Learned estimates of DFT results (not simulated directly):

Task: estimate the ML-HSE06 result for InPOS$_2$ (Pnma).
Answer: predicted bandgap 1.87 eV

Task: estimate the ML-HSE06 result for Ta$_3$Ag$_3$Te$_2$P$_2$Se$_8$ (C2/c).
Answer: predicted bandgap 0.84 eV

Q: What does ML-HSE06 give for Li$_2$Ga$_2$Mo$_3$WO$_{16}$ (P2$_1$)?
A: The predicted bandgap is 4.56 eV.

Q: What does ML-HSE06 give for Zn2In2NbN5 (C2)?
A: The predicted bandgap is 2.24 eV.

Q: What does ML-HSE06 give for CsRbB$_8$O$_{12}$F$_2$ (P321)?
A: The predicted bandgap is 7.73 eV.

Task: estimate the ML-HSE06 result for CaSe$_2$O$_5$ (C2/c).
Answer: predicted bandgap 4.80 eV

Task: estimate the ML-HSE06 result for K2AgTaS4 (Fddd).
Answer: predicted bandgap 3.42 eV

Q: What does ML-HSE06 give for CsRb2PdF5 (P4/mbm)?
A: The predicted bandgap is 4.72 eV.

Q: What does ML-HSE06 give for InGaB$_8$As$_5$P$_5$ (I$\bar{4}$m2)?
A: The predicted bandgap is 1.35 eV.

Task: estimate the ML-HSE06 result for Rb$_2$Y$_2$Sn$_3$O$_{10}$ (Pc).
Answer: predicted bandgap 3.75 eV

Task: estimate the ML-HSE06 result for Sr3Ti2O7 (Cmc21).
Answer: predicted bandgap 3.79 eV

Q: What does ML-HSE06 give for Ba$_7$Ca$_7$In$_2$N$_8$ (Pmm2)?
A: The predicted bandgap is 0.00 eV.

Q: What does ML-HSE06 give for Pm3Te (Cmcm) (remark: 4f levels left out)?
A: The predicted bandgap is 0.00 eV.

Task: estimate the ML-GW (G0W0 from r2SCAN) result for NaTiOF$_3$ (P$\bar{6}$2c).
Answer: predicted bandgap 7.12 eV

Task: estimate the ML-HSE06 result for Zr$_2$Si (P4$_3$32).
Answer: predicted bandgap 0.00 eV

Q: What does ML-HSE06 give for RbLi5Er3AsS10 (P21/m) (remark: 4f levels left out)?
A: The predicted bandgap is 1.42 eV.